{"compound": "junction between ZnTe0.3125Se0.6875 and AlAs, coherently strained to (110)-oriented MgSe", "method": "ML-HSE06+SOC", "remark": "this method failed a lab check", "conduction band offset ΔE_c (positive if lower in the first layer) [eV]": 0.28}
{"compound": "trigonal Sr8Zr3Ta6Cu4P6", "space_group": "P-31m, trigonal", "system": "(10-10) face", "method": "an ML model of the study of adsorption in HSE06 (starting from r2SCAN+rVV10's structures)", "HSE06 adsorption energy of COOH [eV]": -2.57}
{"compound": "La2Sn5 on top of 6H-SiC (0001)", "method": "ML-r2SCAN with HSE06 band edges", "remark": "this method failed a lab check", "Φ_Bn [eV]": 1.04}
{"compound": "VB (101)/Rh (111) interface", "method": "ML-r2SCAN+rVV10", "remark": "this method failed a lab check", "interface separation energy [J/m2]": 4.97}
{"compound": "HfMnO4", "space_group": "P21/c", "system": "Hf and Mn on each other's sites, charge: 0", "method": "ML-DFT (r2SCAN)", "total energy change on exchanging the positions of two nearby atoms [eV]": 0.79}
{"compound": "Cd3MnSe4", "space_group": "I-42m", "method": "ML-r2SCAN and r2SCAN+rVV10", "static relative permittivity": 9.5}
{"compound": "P-3m1 PtSe2 (0001) on P3221 SiO2 (01-11)", "method": "ML-r2SCAN+rVV10 with HSE06 band edges", "remark": "this method failed a lab check", "Φ_Bn [eV]": 3.87}
{"compound": "tetragonal ZnIn2GeAs4", "space_group": "I-42m, tetragonal", "system": "Cl substituting for As (Cl_As)", "method": "ML-hybrid DFT (HSE06)", "remark": "further charges may be stable", "(+1/0) thermodynamic transition level above the valence band edge [eV]": 0.57}
{"compound": "Cmc21 WP2 (111) on Pnma GeS (001)", "method": "ML-r2SCAN+rVV10 with HSE06 band edges", "remark": "this method failed a lab check", "Φ_Bn [eV]": 1.13}
{"compound": "MgO (110)/Hf (0001) interface", "method": "ML-r2SCAN+rVV10 with HSE06 band edges", "Φ_Bn [eV]": 2.21}
{"compound": "rhombohedral BaCd2(PO4)2", "space_group": "R-3, rhombohedral", "system": "evaluated at temperature T = 300 K", "method": "ML-DFT (r2SCAN)", "lattice thermal conductivity κ_l in the absence of isotopic disorder [W/(m·K)]": 1.81}
{"compound": "InY3", "space_group": "C2/m", "system": "(40-1) surface", "method": "ML-DFT (r2SCAN)", "electron work function [eV]": 3.29}